Within ML-r²SCAN with spin–orbit coupling, NaHgAlCl6 (C2) is found to have a conduction band spin-splitting energy of 0 meV.